crystal, symmetry, system, method, remark, result
Al, Fm-3m, dilute Se solute, ML-r2SCAN meta-GGA, -, solution enthalpy referenced to the pure solute element 1.0 eV
Gd3Ni6Si6Sn8, C222_1, -, ML-r2SCAN meta-GGA, -, ρ(300 K) 38 μΩ cm
ordered K0.25Na0.75Si2, P6/mmm, (11-20)-oriented surface, ML-r²SCAN+rVV10, -, work function Φ 3.4 eV
interface between Sn(100) and TiO2-terminated cubic perovskite-structured BaTiO3(001), -, -, ML-r²SCAN+rVV10, this method failed a lab check, ideal work of separation 0.7 J/m2
BL VS3, -, -, ML-r²SCAN+rVV10, this method failed a lab check, W_sep 0.34 J/m2
ZnIn2Se4(100) on a TeO2(101) substrate, -, -, ML-r²SCAN+rVV10, this method failed a lab check, ideal work of separation 0.3 J/m2
CsBr(110)/trigonal Si3N4(10-10) heterointerface, -, -, ML-r²SCAN+rVV10 with HSE06 band edges, -, VBM of CsBr relative to Si3N4 -0.7 eV
AgZnTe2, I-42d, -, ML-r2SCAN meta-GGA, -, shear modulus 7 GPa
SO3 (sulfuric anhydride), P4/ncc, "neutral O vacancy defect, under oxygen-rich conditions", ML-r2SCAN meta-GGA, -, formation enthalpy 1.8 eV
BaBiS2F, P-1, "(111) surface, from the bulk band edges", ML-r²SCAN+rVV10, -, ionization potential 5.2 eV
BaP2Zn2, P-3m1, "(01-13)-oriented surface, from the bulk band edges", ML-r2SCAN meta-GGA, -, ionization potential 3.6 eV
CoCr12O28Ta3, C2, -, ML-PBE0, -, predicted energy band gap 2.7 eV
CuGa3Gd, I4mm, "neutral Cu vacancy defect, under copper-rich conditions", ML-r2SCAN meta-GGA, -, formation enthalpy 0.9 eV
YAl0.25Lu0.75O3/KTa0.5Nb0.5O3 heterojunction (substrate: PrScO3(001)), -, -, an ML model of a dielectric-dependent hybrid with spin–orbit coupling, this method failed a lab check, VBM of YAl0.25Lu0.75O3 relative to KTa0.5Nb0.5O3 0.2 eV
a-HfInTe (atomic ratio Hf:In:Te = 43:37:20), -, -, ML-r²SCAN+rVV10, a learned potential made the glass, E_form -0.2 eV/atom
Co3Pt, Pmm2, -, ML-DFT (PBEsol), -, ρ(300 K) 5 μΩ cm